Within ML-r²SCAN, Zr4BN3 [R-3m, #166] is found to have an interband ε2 (3 eV) of 6.5.
HgScHo [Pnma, #62] was studied in ML-r²SCAN, where its interband ε2 (3 eV) equals 10.
Bi3GaPt4La2 [P-4m2, #115] was studied in ML-r²SCAN, where its interband ε2 (3 eV) equals 12.
bismuth monotelluride [I4/mmm, #139] was studied in ML-r²SCAN+rVV10, where its interband ε2 (3 eV) equals 9.
Within ML-r²SCAN, Mo6V2Ge [C2/m, #12] is found to have an interband ε2 (3 eV) of 26.
NiYSi2 [Cc, #9] was studied in ML-r²SCAN, where its interband ε2 (3 eV) equals 15.
ZnSiAg5Pd5 [P-4m2] was studied in ML-r²SCAN, where its interband ε2 (3 eV) equals 9.
La3P2Te [P-3m1] was studied in ML-r²SCAN, where its interband ε2 (3 eV) equals 7.8.
Within ML-r²SCAN, Rh6ZrGe6 [Immm, #71] is found to have an interband ε2 (3 eV) of 16.
Within ML-r²SCAN, TeIr5 [Cmmm, #65] is found to have an interband ε2 (3 eV) of 23.
Within ML-r²SCAN, Au7Rh14Al3Zr19 [Cmcm, #63] is found to have an interband ε2 (3 eV) of 15.
Within ML-r²SCAN, Zn6Cr [Fm-3m, #225] is found to have an interband ε2 (3 eV) of 20.
AuPdHf2 [P4/mmm, #123] was studied in ML-r²SCAN, where its interband ε2 (3 eV) equals 5.7.
Within ML-r²SCAN, ZrPd2Sn [Cmcm] is found to have an interband ε2 (3 eV) of 14.
Al3Nb2Sc [Cmmm, #65] was studied in ML-r²SCAN, where its interband ε2 (3 eV) equals 15.
CaY2Ga9 [P4/mmm] was studied in ML-r²SCAN, where its interband ε2 (3 eV) equals 10.
MgCuPd2 [P4/mmm, #123] was studied in ML-r²SCAN, where its interband ε2 (3 eV) equals 9.
Within ML-r²SCAN, Sc3PtC [Pnma] is found to have an interband ε2 (3 eV) of 11.
Sr2CoSn2 [Immm] was studied in ML-r²SCAN, where its interband ε2 (3 eV) equals 10.
Within ML-r²SCAN, Ti3NiRu2InMn2 [Amm2] is found to have an interband ε2 (3 eV) of 22.
W3Ir10Ni5 [C2/m, #12] was studied in ML-r²SCAN, where its interband ε2 (3 eV) equals 24.
Within ML-r²SCAN, Ga3P2Se [P-3m1, #164] is found to have an interband ε2 (3 eV) of 10.
Within ML-r²SCAN, Ti3Ge2N [Immm, #71] is found to have an interband ε2 (3 eV) of 15.
Mg3Ag3Sn7Pd14Rh [Pnma] was studied in ML-r²SCAN, where its interband ε2 (3 eV) equals 9.
Pt6Er9Nd5 [Cm, #8] was studied in ML-r²SCAN, where its interband ε2 (3 eV) equals 9.
Within ML-r²SCAN, SnAlPd2 [Fm-3m, #225] is found to have an interband ε2 (3 eV) of 10.
Hf2NiDy [Cmcm, #63] was studied in ML-r²SCAN, where its interband ε2 (3 eV) equals 13.
Within ML-r²SCAN, Pt5Zn2Si2 [P4/mmm, #123] is found to have an interband ε2 (3 eV) of 12.
Within ML-r²SCAN, Sn4Ni12Zr2As5 [Pmc21, #26] is found to have an interband ε2 (3 eV) of 13.
Within ML-r²SCAN, Ta2AlV2Zn [P-31m] is found to have an interband ε2 (3 eV) of 18.
Mn2BiSrO6 [I4mm, #107] was studied in ML-r²SCAN+U, where its interband ε2 (3 eV) equals 1.7.
Within ML-r²SCAN, UHf2S [Cm, #8] is found to have an interband ε2 (3 eV) of 16.